Estimates, from a fitted model

Figure 3. Structure of MoVTi, whose ML-estimated stiffness coefficient C44 is 65 GPa.

In addition, the ML-estimated band-gap energy of Ag2In2SeS2.76Te0.24 is 1.49 electron volts.

Likewise, Mn3Ba2Te6O18 possesses an ML-estimated average volume per atom of 16.1 Å³.

-- ML-estimated highest phonon frequency of Ca2Ru0.73Zr0.27O4 is 770 cm⁻¹

The tabulated ML-estimated bandgap of Na2ZnSn2Se6 is 2.07 eV.

SbPH6C3 features an ML-estimated Young modulus of 14.0 GPa.

The ML-estimated bulk modulus B of EuPd3B0.408Si0.072 is usually quoted as 118 GPa.

Al2Nb has an ML-estimated Young's modulus of 210 GPa at room temperature.